Estimated by a model fitted to DFT

| compound | space group | system | method | result |
|---|---|---|---|---|
| α-Al2O3 | R-3c | Hf-on-Al substitution and Mn at an interstitial site side by side | surrogate HSE06 | complex binding energy, Hf_Al(+1) + Mn_i(0) → Hf_Al–Mn_i(+1) 0.81 eV |
| 3C-SiC | - | single La atom replacing C paired with the V_Si defect at nearest-neighbour distance | estimated HSE06 | binding energy of the neutral pair 5.6 eV |